Estimated by a model fitted to DFT

crystal & functional & remark & result \\
\hline
P-3m1 TiSe2(0001) on R-3m KNdS2(10-11) & ML-r2SCAN+rVV10 & this method failed a lab check: work of separation & work of interfacial separation 0.29 J/m2 \\
film of β-K$_2$SO$_4$(100) on rhombohedral Ba$_3$As$_2$O$_8$(0001) & ML-r2SCAN+rVV10 & - & work of interfacial separation 0.68 J/m2 \\
film of hexagonal Ta$_2$GaC(0001) on monoclinic TaSb$_2$(001) & ML-r2SCAN+rVV10 & - & work of interfacial separation 4.31 J/m2 \\
film of hexagonal Yb$_3$Si$_5$(10$\bar{1}$1) on tetragonal BaTe$_3$(101) & ML-r2SCAN+rVV10 & this method failed a lab check: work of separation & work of interfacial separation 1.48 J/m2 \\
film of hexagonal Tb(10$\bar{1}$0) on oP$_{10}$-CrB$_4$(101) & ML-r2SCAN+rVV10 & - & work of interfacial separation 3.83 J/m2 \\
Pm-3m Ni3Si(111) on P-6m2 GaSe(0001) & ML-r2SCAN+rVV10 & this method failed a lab check: work of separation & work of interfacial separation 0.75 J/m2 \\
Pbcn AlTaO4(010) on P-31m Li2ZrF6(10-10) & ML-r2SCAN+rVV10 & - & work of interfacial separation 1.38 J/m2 \\
film of hcp Os(0001) on trigonal SiO$_2$(01$\bar{1}$1) & ML-r2SCAN+rVV10 & this method failed a lab check: work of separation & work of interfacial separation 2.05 J/m2 \\
film of orthorhombic HfSi(110) on monoclinic La$_2$Si$_2$O$_7$(011) & ML-r2SCAN+rVV10 & this method failed a lab check: work of separation & work of interfacial separation 1.17 J/m2 \\
film of cubic Li$_2$AgSb(100) on tetragonal BaTiO$_3$(100) & ML-r2SCAN+rVV10 & - & work of interfacial separation 1.36 J/m2 \\
film of rock-salt InTe(100) on orthorhombic FeAl$_3$Si$_2$(100) & ML-r2SCAN+rVV10 & - & work of interfacial separation 0.81 J/m2 \\
film of bcc Mo(110) on cubic CeO$_2$(110) & ML-r2SCAN+rVV10 & this method failed a lab check: work of separation & work of interfacial separation 2.2 J/m2 \\
interface between Ce(111) and Ta$_2$O$_5$(110) & ML-r2SCAN+rVV10 & this method failed a lab check: a work of adhesion's change between two substrates & work of separation (WoS) 2.37 J/m2 \\
P63/mmc PtSb(10-11) on P63/mmc PdTe(10-11) & ML-r2SCAN+rVV10 & - & work of interfacial separation 1.78 J/m2 \\
film of rhombohedral Pt$_3$Te$_4$(0001) on AlB2-type ThNi$_2$(0001) & ML-r2SCAN+rVV10 & - & work of interfacial separation 2.41 J/m2 \\
film of cubic ZrO$_2$(110) on rock-salt KI(110) & ML-r2SCAN+rVV10 & - & work of interfacial separation 0.46 J/m2 \\